Within ML-r²SCAN+rVV10 with HSE06 band edges, Fd-3m ZnRh2O4(111) on P21/c ZnAs2(100) is found to have a conduction band offset (ZnRh2O4 relative to ZnAs2) of 0.9 eV.
FrLuPo2 (space group #166) was studied in ML-r²SCAN+rVV10 shifted to the HSE06 gap, where its RI at 589 nm (along c) equals 3.1.
Within ML-r²SCAN+U, Rb2PuF7 (space group #15) is found to have a maximum local magnetic moment of 2.7 μB.
Within ML-r²SCAN+U and HSE06, FeMnGeO4 (space group Pnma) is found to have an optical anisotropy Δn of 0.06.
HfZr6Ni2Te8S6 (space group P3m1) was studied in ML-r2SCAN, where its root mean square (RMS) electron velocity on the Fermi surface equals 2.5 ×10⁵ m/s.
Within ML-r²SCAN+rVV10, magnesium molybdate (space group #63) is found to have an E of 112 GPa.
Al5Zn15In4Cu12Pd4 (space group #123) was studied in ML-r2SCAN, where its lowest bulk plasmon energy equals 13 eV.
Within ML-r2SCAN, Y4Sc3Ag2Sb3Rh2 (space group #160) is found to have an estimated band gap with SOC of 0.0 eV.